Surrogate-model predictions for materials that may not exist (not calculations).

Compound; Symmetry; System; Theory; Remark; Result
titanium(III) phosphide; Pnma; -; ML-PBEsol; -; shear modulus 99 GPa
zinc monoxide; P63mc; N on the O site (NO); ML-HSE06; further charges may be stable; transition level above valence band (+1/0) 0.4 eV